A fitted model's guesses (not simulated directly):

Ba2CaBN3 (P4/mmm), Ru on B's site, in the growth that favours it most by ML-r2SCAN with HSE06 band edges (remark: further charges may be stable) => formation energy (EF = Eg/2) 2.2 eV
Mg2HgCdS4 (I-42m), Li on Hg's site, in the growth that favours it most by ML-r2SCAN with HSE06 band edges (remark: further charges may be stable) => formation energy (EF = Eg/2) 0.4 eV